Estimates from a network trained on simulations for possibly hypothetical materials (not calculations)

At the ML-r2SCAN meta-GGA level, Cu59Y17Sr16Al8 metallic glass (remark: a learned potential made the glass; the modulus is about 15% above a fully relaxed glass's) shows a Young's modulus of 44.1 GPa.

According to ML-r2SCAN meta-GGA, amorphous SiO2/HfO2 with an oxide layer of 50% Bi and 50% Ge (remark: a learned potential made the glass; this method failed a lab check; the HfO2 is largely crystalline) has a threshold shift of -0.489 V.

At the ML-r2SCAN+rVV10 with HSE06 band edges level, the Cu(110)/MgSb2O6(100) interface, coincidence cell 2 (remark: this method failed a lab check) shows an electron barrier of 0.11 eV.

According to an ML model of a dielectric-dependent hybrid+SOC, the β-AlScO3–β-Ga2O3 heterointerface on β-Al1.5In0.25Ga0.25O3(001) (remark: this method failed a lab check) has a hole barrier from the first layer into the second of -0.07 eV.

At the ML-r2SCAN+rVV10 level, Ba2BiSbO6(10-14) on top of SrTa4O11(10-12) (remark: this method failed a lab check) shows a work of separation of 1.69 J/m².

According to ML-r2SCAN, quasi-harmonic to first order, MnCu3Ge2 in P-3m1, #164 has a mean linear thermal expansion at 300 K by r2SCAN of 21.7 10⁻⁶/K.

At the ML-r2SCAN meta-GGA level, a Ru3Cr electrode on a-Al2O3 (remark: a learned potential made the glass; this method failed a lab check) shows an effective work function of 4.42 eV.

At the ML-r2SCAN+rVV10 level, Ba3Y2S7 in C2/m, #12 shows a hole mass of 1.84 m_e.

At the ML-r2SCAN and r2SCAN+rVV10 level, Ag3TaTe2Se2 in Cmm2 shows a static dielectric constant of 6.30.

At the ML-r2SCAN meta-GGA level, Ba3HfSe5 in C2/c, #15 shows a formation energy of -2.11 eV per atom.

At the ML-r2SCAN meta-GGA level, a Re3Fe electrode on a-SiO2 (remark: a learned potential made the glass; this method failed a lab check) shows an effective work function of 4.32 eV.

According to ML-r2SCAN+rVV10, a-Si0.66Te0.34O2 (remark: a learned potential made the glass) has a Young's modulus of 55 GPa.